These calculated values have been blurred a little, so none is exact

2H-MoS2 (space group P63/mmc), carbon substituting for sulfur by approximate HSE06 -> energy of the 0/-1 transition above the valence band top 0.44 eV
α-Al2O3 (space group R-3c), 1NN complex of the Ti-on-Al substitution with H at an interstitial site by approximate HSE06 -> fixed-charge binding energy (q = +2) -0.13 eV
hafnon, HfSiO4, Si replacing a Hf atom next to a vacant Hf site by approximate HSE06 (remark: the host may rearrange around Si_Hf–v_Hf(+1)) -> transition level below conduction band (+1/0) 6.41 eV
HfO2 (space group Pca21), single Sr atom replacing Hf with interstitial H as its nearest neighbour by approximate HSE06 (remark: the host may rearrange around Sr_Hf–H_i(+1)) -> binding energy of the complex formed via Sr_Hf(0) + H_i(+1) → Sr_Hf–H_i(+1) -0.09 eV
orthorhombic Si2N2O, F substituting for O paired with a vacancy left by a missing Si atom at nearest-neighbour distance by approximate HSE06 (remark: the host may rearrange around v_Si(-2); v_Si can rearrange into a lower defect) -> binding energy (positive if they attract) (Fermi level at mid-gap) 4.22 eV
rock-salt MgO, interstitial Hf atom in charge state +2, unpaired electrons: 2 by approximate r2SCAN (remark: If the spin changes on the way, to 0 unpaired electrons, the barrier in r2SCAN could be as low as 0.82 eV; If the spin changes on the way, to 0 unpaired electrons, the barrier in HSE06 could be as low as 0.78 eV) -> migration barrier (in all three dimensions) 1.87 eV
β-Ga2O3, nearest-neighbour configuration of Hf at a site normally held by Ga and C substituting for O by approximate HSE06 (remark: C_O–Hf_Ga(+5) may not be converged; the host may rearrange around C_O–Hf_Ga(+3); the host may rearrange around C_O–Hf_Ga(+5)) -> transition level above valence band (+5/+3) 1.56 eV
zinc-blende GaAs, Mg replacing a Ga atom paired with a Si_Ga substitution by approximate HSE06 -> binding energy at E_F = the valence band's top -0.01 eV
wurtzite AlN (space group P63mc), Sc_Al-V_Al complex by approximate HSE06 (remark: Sc_Al–v_Al can rearrange into a lower defect; v_Al can rearrange into a lower defect) -> binding energy (positive if they attract) (Sc_Al(0) + v_Al(-3) → Sc_Al–v_Al(-3)) 0.15 eV
3C-SiC, +1 state of Cu atom at an interstitial site by approximate r2SCAN -> activation energy for migration (in all three dimensions) 1.79 eV
diamond, diffusing Na interstitials [+1] by approximate r2SCAN -> long-range migration barrier (in all three dimensions) 2.01 eV
diamond-cubic Ge, Sn on Ge's site next to a vacancy of Ge by approximate HSE06 -> ε(-1/-2) − E_V 0.17 eV
silicon, Au at a Si site by approximate HSE06 (remark: at or just beyond a band edge in HSE06) -> -1/-2 transition level relative to the CBM (downward) -0.33 eV
rhombohedral LaAlO3 (space group R-3c), nearest-neighbor pair of an O vacancy and a vacancy on the O site by approximate HSE06 -> +2/+1 level relative to the VBM 3.85 eV
zinc-blende InP (space group F-43m), single In vacancy immediately neighbouring Cd occupying one In site by approximate HSE06 (remark: Cd_In–v_In can rearrange into a lower defect; v_In can rearrange into a lower defect) -> reaction energy gain for Cd_In(-1) + v_In(-2) → Cd_In–v_In(-3) -0.22 eV
α-quartz SiO2 (space group P3221), nearest-neighbour pair of the Mg_Si substitutional defect and Ga substituting for Si by approximate HSE06 (remark: Ga_Si–Mg_Si(-3) may not be converged) -> binding energy of the -3 complex -2.14 eV